{"compound": "SrSe (strontium selenide)", "space_group": "Fm3̄m, no. 225", "system": "interstitial hydrogen atom", "method": "ML-hybrid DFT (HSE06)", "remark": "further charges may be stable", "donor level (0/+1) below Ec [eV]": 1.31}
{"compound": "AsRuSe", "space_group": "P2₁/c, no. 14", "system": "interstitial hydrogen atom", "method": "ML-r2SCAN with HSE06 band edges", "remark": "further charges may be stable", "donor level (0/+1) below Ec [eV]": 0.15}
{"compound": "La₂SnS₅", "space_group": "Pbam, no. 55", "system": "nitrogen substituting for sulfur", "method": "ML-hybrid DFT (HSE06)", "remark": "further charges may be stable", "donor level (0/+1) below Ec [eV]": 0.07}
{"compound": "ZnS (zinc sulphide)", "space_group": "P6₃mc, no. 186", "system": "chlorine substituting for sulfur", "method": "ML-hybrid DFT (HSE06)", "remark": "further charges may be stable", "donor level (0/+1) below Ec [eV]": 0.04}
{"compound": "Ti₃O₃N₂", "space_group": "Cm, no. 8", "system": "erbium substituting for titanium", "method": "ML-hybrid DFT (HSE06)", "remark": "further charges may be stable; 4f levels left out", "donor level (0/+1) below Ec [eV]": 2.42}
{"compound": "V2O3(SeO4)2", "space_group": "C2/c", "system": "N on O's site", "method": "ML-r2SCAN with HSE06 band edges", "remark": "further charges may be stable", "donor level (0/+1) below Ec [eV]": 2.11}
{"compound": "LaZr₅SeN₇", "space_group": "P2₁, no. 4", "system": "fluorine substituting for selenium", "method": "ML-hybrid DFT (HSE06)", "remark": "further charges may be stable", "donor level (0/+1) below Ec [eV]": 0.00}
{"compound": "SCuO", "space_group": "I4/mmm, no. 139", "system": "magnesium substituting for copper", "method": "ML-r2SCAN with HSE06 band edges", "remark": "further charges may be stable", "donor level (0/+1) below Ec [eV]": 0.16}